Values estimated by a neural network for real and hypothetical materials

We ran ML-r²SCAN+U+rVV10 on Cu3POSe3 in Cm, no. 8 and found that its hole eff. mass is 0.7 m_e. When gold-site thulium in Au3NbTe4 in P-43m, no. 215 (growth conditions most conducive to defect formation) is calculated with ML-r²SCAN+rVV10 with HSE06 band edges (remark: further charges may be stable), the E_form (EF at midgap) is 2.8 eV. When Cu2Ge in Pnma, no. 62 is calculated with ML-r2SCAN meta-GGA, the compression modulus is 124 GPa. When a (001)-oriented CrPd6Pt surface in P4/mmm, no. 123 is calculated with ML-r2SCAN meta-GGA, the surface formation energy is 1.7 J/m². When trigonal SrMg2As2 (0001) on trigonal BaMg2P2 (0001) is calculated with ML-r²SCAN+rVV10 (remark: this method failed a lab check), the ideal work of separation is 1.2 J/m². When Sc2ZrIr3 in R-3m is calculated with ML-r2SCAN meta-GGA, the predicted band gap Eg is 0.0 eV. We ran ML-r2SCAN meta-GGA on Ga2AsSb (001) contacted by Mo3Si and found that its interfacial energy σ is 1.5 J/m². We ran ML-r2SCAN meta-GGA on O dissolved in Cu at 500 K and found that its grain boundary segregation free energy is -0.9 eV. When Sr3Lu2O6 in R-3, no. 148 is calculated with ML-PBE0, the optical dielectric constant is 3.4. When Mg6Si3H2OF14 in C2/m, no. 12 is calculated with ML-HSE06 hybrid DFT, the predicted band gap Eg is 4.2 eV. We ran ML-r²SCAN+rVV10 on the N-terminated Ta2N (−12−11)–Rh (111) interface (remark: this method failed a lab check) and found that its ideal work of separation is 4.3 J/m². We ran ML-r²SCAN+rVV10 on C22H18CdS8O8 in P-1, no. 2 and found that its compression modulus is 15 GPa. We ran ML-r2SCAN meta-GGA on a (110)-oriented Ti3W surface in P42/n, no. 86 and found that its E_ads of CO (r2SCAN) is -3.2 eV. We ran ML-HSE06 hybrid DFT on ZnAl2O4 in Imma, no. 74 and found that its optical dielectric constant is 3.2. When LaZr7Al8Si8 in P63/mcm is calculated with ML-DFT (PBEsol), the compression modulus is 121 GPa. We ran ML-r²SCAN+rVV10 with HSE06 band edges on a film of rock-salt LaBi (100) on rhombohedral AlF3 (10-11) (remark: this method failed a lab check) and found that its Schottky barrier height for electrons is 2.4 eV.